Estimates for ideal, clean interfaces

{"formula": "P63/mmc Os(0001) on Fm-3m HfC(100)", "xc": "estimated r²SCAN+rVV10", "work of separation [J/m²]": 3.6}